# Surrogate-model predictions for real and hypothetical materials (not simulated directly)

- SrSi<sub>4</sub>O<sub>9</sub> in Ima2, No. 46, T/K = 300: ML-r2SCAN+U isotopically pure lattice thermal conductivity 3.05 W m⁻¹ K⁻¹
- Sr<sub>4</sub>Mn<sub>11</sub>Te<sub>8</sub>S<sub>6</sub> in Pnma, No. 62, T/K = 300: ML-r2SCAN+rVV10 isotopically pure lattice thermal conductivity 0.82 W m⁻¹ K⁻¹
- Be<sub>2</sub>In<sub>10</sub>Te<sub>5</sub>S<sub>6</sub> in I4<sub>1</sub>22, No. 98: ML-r2SCAN+rVV10 directionally averaged lattice thermal conductivity κ<sub>l</sub> at 300 K for a monoisotopic composition (Peierls–Boltzmann equation, r2SCAN) 0.72 W m⁻¹ K⁻¹
- Lu2SiO5 in C2/c, at 300 K: ML-DFT (r2SCAN) isotopically pure lattice thermal conductivity 3.22 W m⁻¹ K⁻¹
- silver gallium telluride (AgGaTe<sub>2</sub>) in I-42d, No. 122, temperature: 300: ML-DFT (r2SCAN) directionally averaged lattice thermal conductivity κ<sub>l</sub> at 300 K for a monoisotopic composition (Peierls–Boltzmann equation, r2SCAN) 1.78 W m⁻¹ K⁻¹
- BeInBiSe4 in Pmm2, temperature: 300: ML-DFT (r2SCAN) directionally averaged lattice thermal conductivity κ<sub>l</sub> at 300 K for a monoisotopic composition (Peierls–Boltzmann equation, r2SCAN) 1.92 W m⁻¹ K⁻¹
- silver gallium oxide (AgGaO<sub>2</sub>) in R-3m, No. 166, T/K = 300: ML-DFT (r2SCAN) isotopically pure lattice thermal conductivity 23.8 W m⁻¹ K⁻¹
- Cu2V2Te3 in P63/mmc, at 300 K: ML-DFT (r2SCAN) isotopically pure lattice thermal conductivity 1.68 W m⁻¹ K⁻¹